compound, symmetry, method, high-frequency relative permittivity
ZrCl2, R3m, ML-HSE06, 8.4